| crystal | method | result |
|---|---|---|
| InAs0.75P0.25/In0.875Ga0.125As on GaAs(001) | ML-HSE06 + SOC | predicted energy gap of In0.875Ga0.125As 0.399 eV |
| junction between AlxGa1−xSb (x = 0.6875) and InxGa1−xSb (x = 0.125), coherently strained to (110)-oriented InAs | ML-HSE06 + SOC | predicted energy gap of In0.125Ga0.875Sb 0.474 eV |
| In0.125Ga0.875As/In0.0625Ga0.9375Sb on GaAs(001) | ML-HSE06 + SOC | predicted energy gap of In0.0625Ga0.9375Sb 0.452 eV |
| junction between AlxGa1−xP (x = 0.625) and AlAs1−xPx (x = 0.9375), coherently strained to (001)-oriented AlAs0.625P0.375 | ML-HSE06 + SOC | predicted energy gap of AlAs0.0625P0.9375 1.97 eV |
| junction between AlxGa1−xAs (x = 0.25) and AlxGa1−xAs (x = 0.875), coherently strained to (001)-oriented In0.4375Ga0.5625As | ML-HSE06 + SOC | predicted energy gap of Al0.875Ga0.125As 1.68 eV |
| junction between In0.875Ga0.125P0.4375Sb0.5625 and Zn0.1875Mg0.8125S0.625Te0.375, coherently strained to (001)-oriented InAs | ML-HSE06 + SOC | predicted energy gap of Zn0.1875Mg0.8125S0.625Te0.375 2.46 eV |
| junction between Si1−xGex (x = 0.0625) and Si0.15625Ge0.78125Sn0.0625, coherently strained to (001)-oriented Si0.75Ge0.25 | ML-HSE06 + SOC | predicted energy gap of Si0.15625Ge0.78125Sn0.0625 0.508 eV |
| junction between InxGa1−xAs (x = 0.75) and InP, coherently strained to (001)-oriented GaAs | ML-HSE06 + SOC | predicted energy gap of InP 1.42 eV |
| junction between In0.0625Ga0.9375P0.75Sb0.25 and In0.5625Al0.4375As0.125P0.875, coherently strained to (001)-oriented GaAs | ML-HSE06 + SOC | predicted energy gap of In0.5625Al0.4375As0.125P0.875 2.14 eV |
| junction between InAs1−xSbx (x = 0.125) and In0.1875Ga0.8125As0.25Sb0.75, coherently strained to (001)-oriented AlAs0.25Sb0.75 | ML-HSE06 + SOC | predicted energy gap of In0.1875Ga0.8125As0.25Sb0.75 0.380 eV |
| In0.875Al0.0625Ga0.0625As0.9375Sb0.0625/In0.0625Al0.9375P0.125Sb0.875 on AlAs0.0625Sb0.9375(110) | ML-HSE06 + SOC | predicted energy gap of In0.0625Al0.9375P0.125Sb0.875 1.44 eV |
| In0.125Al0.375Ga0.5P/Al0.9375Ga0.0625P on GaP(001) | ML-HSE06 + SOC | predicted energy gap of Al0.9375Ga0.0625P 2.20 eV |
| junction between In0.3125Ga0.6875As0.3125Sb0.6875 and AlSb, coherently strained to (110)-oriented ZnTe | ML-HSE06 + SOC | predicted energy gap of AlSb 1.32 eV |
| junction between MgS1−xTex (x = 0.625) and AlAs, coherently strained to (001)-oriented GaSb | ML-HSE06 + SOC | predicted energy gap of AlAs 1.19 eV |
| junction between AlxGa1−xSb (x = 0.1875) and In0.75Al0.25As0.75Sb0.25, coherently strained to (110)-oriented GaSb | ML-HSE06 + SOC | predicted energy gap of In0.75Al0.25As0.75Sb0.25 0.497 eV |
| junction between Si0.1875Ge0.78125Sn0.03125 and Si1−xGex (x = 0.5625), coherently strained to (001)-oriented Si | ML-HSE06 + SOC | predicted energy gap of Si0.4375Ge0.5625 0.73 eV |